Crystal & Theory & Remark & Static dielectric constant \\
\hline
amorphous Si80P13Sr7 oxynitride with 50% N & ML-r2SCAN & a learned potential made the glass & 6.93 \\
amorphous Te60Bi18Ti17Ca5 oxide & ML-r2SCAN & a learned potential made the glass & 23.6 \\